Within ML-hybrid DFT (HSE06), the (010) BaIn2Te4 surface [No. 66] (from the bulk band edges) is found to have an ionization energy of 4.27 eV.